Y4TeO2(0001) (space group R-3m)
functional: ML-r2SCAN+rVV10
work function: 3.63 eV

HfTiMoPt (space group F-43m), (111) surface
functional: ML-r2SCAN meta-GGA
work function: 3.70 eV

AlNi2Ag(110) (space group Fm-3m)
functional: ML-r2SCAN meta-GGA
work function: 4.69 eV

InCrSe2 (space group R3m), (11-20) surface
functional: ML-r2SCAN meta-GGA
work function: 4.60 eV